These calculated values have been blurred a little, so none is exact

[approximate r2SCAN] zinc-blende ZnS, S-site Cl with an adjacent S vacancy, q = +3 (remark: The guest and the vacancy have formal charges of one sign, so they may repel, and be kept together only by the definition): migration barrier (in all three dimensions) = 1.21 eV
[approximate r2SCAN] Si2N2O in Cmc21, Sb(i) in the -1 charge state, orthorhombic: hopping barrier for long-range diffusion (along [0 0 1]) = 0.73 eV
[approximate HSE06] diamond cubic Si in Fd-3m, Pt at a site normally held by Si in the first coordination shell of one Te atom in place of a host Si atom: binding energy of the 0 complex = 1.64 eV
[approximate HSE06] HfSiO4 in I41/amd, substitutional F on the O sublattice next to a vacancy on the Hf site (remark: F_O–v_Hf(-5) has rearranged away from the named sites; the host may rearrange around F_O–v_Hf(-5); F_O–v_Hf(-5) may not be converged; the host may rearrange around F_O(-1); v_Hf(-4) may not be converged): binding energy associated with F_O(-1) + v_Hf(-4) → F_O–v_Hf(-5) = -0.48 eV
[approximate HSE06] germanium, silicon substituting for germanium beside a sulfur atom occupying a germanium site: complex binding energy for total charge +2 = -0.12 eV
[approximate HSE06] β-Si3N4, C on the N sublattice immediately neighbouring the N monovacancy: -1/-2 charge-state transition energy above the VBM = 3.22 eV
[approximate HSE06] cubic Y2O3 in Ia-3, aluminum at an yttrium site paired with a N_O substitution: complex binding energy for total charge +3 = 2.76 eV
[approximate HSE06] monoclinic HfO2 in P21/c, nearest-neighbor pair of Sc replacing a Hf atom and Sc on the Hf site (remark: the host may rearrange around Sc_Hf–Sc_Hf(+1); the host may rearrange around Sc_Hf(+1)): binding energy (attraction positive) for Sc_Hf(0) + Sc_Hf(+1) → Sc_Hf–Sc_Hf(+1) = 1.56 eV
[approximate HSE06] Hf0.5Zr0.5O2 in hafnia's polar orthorhombic form, with Hf and Zr in alternate (001) planes, Ga_Hf-H_i complex: binding energy of the 0 complex = 0.73 eV
[approximate HSE06] quartz (SiO2) in P3221, S occupying one O site paired with S substituting for O at nearest-neighbour distance: energy lowering upon pairing, S_O(0) + S_O(0) → S_O–S_O(0) = -0.33 eV
[approximate HSE06] zinc-blende SiGe in F-43m, boron replacing a germanium atom paired with a B_Si substitution, an ordered alloy (remark: at or just beyond a band edge in HSE06): energy of the 0/-2 transition above the valence band top = 0.15 eV
[approximate HSE06] BN in F-43m, Mg migration by the interstitial mechanism, zinc-blende, charge +2: diffusion barrier (in all three dimensions) = 1.35 eV
[approximate HSE06] theta-Al2O3, 1NN complex of N occupying one O site with the Al vacancy (remark: N_O–v_Al can rearrange into a lower defect): binding energy in the neutral charge state = 2.88 eV
[approximate HSE06] InGaZnO4 in P2/m, vacancy of O next to interstitial H, an ordered alloy (remark: v_O–H_i(+3) may not be converged): +3/+1 ionization level above the VBM = 2.07 eV
[approximate HSE06] 4H-SiC, single P atom replacing C next to B occupying one Si site (remark: B_Si–P_C(0) can rearrange into a lower defect): E_B (neutral) = 4.42 eV
[approximate HSE06] zinc-blende InP, zinc in place of one indium atom next to interstitial hydrogen: binding energy (positive if they attract) (Zn_In(-1) + H_i(+1) → Zn_In–H_i(0)) = 1.04 eV